According to ML-r²SCAN, Bi3SrO7 (space group #2) has a longitudinal sound velocity of 4.1 km s⁻¹.
At the ML-r²SCAN level, YGdO3 (space group #62) shows an integrated intensity of the strongest infrared absorption band of 802 km/mol.
At the ML-r²SCAN level, SrNb2O3(AsO4)2 (space group #166) shows an effective mass of electrons in the (001) plane of 0.6 m_e.
According to ML-r²SCAN, Hf2InTe (space group #59) has a ρ_calc of 10 g/cm3.
According to ML-r²SCAN, In2Te4SO14 (space group #2) has a C44 of 27 GPa.
According to ML-r²SCAN, PdPt7Al2 (space group I4/mmm) has an unscreened free-carrier plasma energy ħω_p of 4.4 eV.
According to ML-r²SCAN, ZrRhAuSi2 (space group #119) has a C13 of 146 GPa.
At the ML-HSE06 level, S5H9N2RbO6 (space group #2) shows a predicted min. direct gap of 4.8 eV.
At the ML-r²SCAN level, BaFePO6 (space group #149) shows a zero-point energy of 79 meV atom⁻¹.
According to ML-HSE06, CsGdClBr3 (space group #14) has a net magnetization of 0.00 μB per atom.
According to ML-r2SCAN + SOC, Mg30NiCrO32 (space group #123) has a linear spin-splitting coefficient for holes of 0.000 eV Å.
At the ML-r²SCAN level, Sc2IrAgHg (space group #123) shows a reflectance at the dip of 40 %.
At the ML-r²SCAN level, La6SnAl2 (space group Pmn21) shows a ħω of the lowest plasmon of 11 eV.
According to ML-r²SCAN, ZnZrTa2O8 (space group #150) has a gap to the next-higher conduction band of 0.1 eV.
According to ML-r²SCAN, molybdenum dinitride (MoN2) (space group #194) has an energy separation between the two highest valence bands of 0.60 eV.
At the ML-HSE06 level, interstitial Sc in LuScO3 (space group Ibca) (remark: further charges may be stable) shows a donor ionization energy (+/0) of 0.8 eV.
According to ML-r²SCAN, Re5Ag7Se5I (space group #1) has a first-order pressure coefficient of the electronic gap of -7 meV/GPa.
According to ML-r²SCAN, Co3Ni3SnTe7Se2 (space group #10) has a spin polarization at the Fermi level of 23 %.
According to ML-r2SCAN + SOC, AgPbOBr (space group #129) has a valence-band spin splitting of 0.0 meV.
At the ML-r2SCAN+rVV10 level, TiSi(210) deposited on NbBO4(110) shows a shortest nearest-neighbour distance across the interface of 1.8 Å.
According to ML-r2SCAN+rVV10 shifted to the HSE06 gap, ordered SiTe0.5S1.5 (space group #156) has a n⊥c (λ = 589 nm) of 3.1.
At the ML-r²SCAN level, Mg4TiTa3S8 (space group #166) shows an average acoustic velocity of 3.7 km s⁻¹.
At the ML-r2SCAN+U shifted to the HSE06 gap level, MnIn2Cl2F2 (space group #82) shows a Δn (long-wavelength limit) of 0.10.
At the ML-r²SCAN level, Sc8Co (space group #139) shows a C11 of 94 GPa.